Crystal, Symmetry, System, Theory, Remark, Defect formation enthalpy at mid-gap EF under the growth conditions most favourable to the defect [eV]
MgGeAs2, "I-42d, tetragonal", point defect Sb_Ge, "an ML model of the study of a defect (r2SCAN, against HSE06's band edges, with one trapped carrier's self-interaction removed)", further charges may be stable, 0.82